These calculated values have been blurred a little, so none is exact

approximate HSE06 predicts that La on the Al sublattice and substitutional Ga on the Al site on neighbouring sites in α-Al2O3 (R-3c) has a thermodynamic 0/-2 level above the valence band of 7.6 eV.
approximate r2SCAN predicts that the -2 state of S atom at an interstitial site in Si2N2O (orthorhombic) has an energy barrier for diffusion (excluding formation) (along [0 0 1]) of 1.31 eV.
approximate HSE06 predicts that N at a site normally held by O with one S atom in place of a host O atom as its nearest neighbour in monoclinic HfO2 (P21/c) (remark: N_O–S_O(+7) has rearranged away from the named sites; N_O–S_O(+7) may not be converged; N_O–S_O(+5) may not be converged; a level of N_O–S_O may be missing) has an energy of the +7/+5 transition above the valence band top of 0.89 eV.
approximate HSE06 predicts that Ca at a Ga site paired with a Ge_Ga substitution in wurtzite GaN (P63mc) has a binding energy at E_F = mid-gap of 0.43 eV.
approximate HSE06 predicts that Y in place of one Zr atom next to a H atom at an interstitial site in HfZrO4 (Pc) (an ordered alloy) has a reaction energy gain for Y_Zr(-1) + H_i(+1) → Y_Zr–H_i(0) of 0.86 eV.
approximate r2SCAN gives Br migration by the interstitial mechanism in ZnO (P63mc) (wurtzite, charge +1) (remark: In r2SCAN a form with the displaced host atom further from the guest, or the host further rearranged, lies up to 0.2 eV below the lowest compact form) a migration barrier (within the (0 0 1) plane) of 0.86 eV.
approximate HSE06 gives one F atom in place of a host C atom with the C vacancy as its nearest neighbour in 4H-SiC a transition level above valence band (+1/0) of 2.24 eV.
approximate HSE06 gives Y on the Zr site beside substitutional Ta on the Zr sublattice in monoclinic ZrO2 a reaction energy gain for Ta_Zr(0) + Y_Zr(-1) → Ta_Zr–Y_Zr(-1) of 0.43 eV.
approximate HSE06 gives S on O's site next to a vacancy of Ga in beta-Ga2O3 (C2/m) (remark: S_O–v_Ga can rearrange into a lower defect) a -1/-3 level below the conduction band minimum of 1.44 eV.
approximate HSE06 predicts that Ti on Hf's site next to a vacancy of Hf in hafnon, HfSiO4 (remark: the host may rearrange around Ti_Hf–v_Hf(+1); the host may rearrange around v_Hf(+1)) has a complex binding energy, Ti_Hf(0) + v_Hf(+1) → Ti_Hf–v_Hf(+1) of 0.73 eV.
approximate HSE06 gives substitutional Zn on the Si site directly beside an interstitial C atom in diamond cubic Si (Fd-3m) (remark: Zn_Si–C_i(0) can rearrange into a lower defect; Zn_Si–C_i(0) has rearranged away from the named sites; the host may rearrange around Zn_Si–C_i(0); Zn_Si–C_i can rearrange into a lower defect) a complex binding energy for total charge 0 of 1.91 eV.
approximate HSE06 gives a vacancy on the gallium site in CuAu-I ordered InGaAs2 (P-4m2) (an ordered alloy) (remark: v_Ga can rearrange into a lower defect) a -2/-3 level relative to the VBM of 0.52 eV.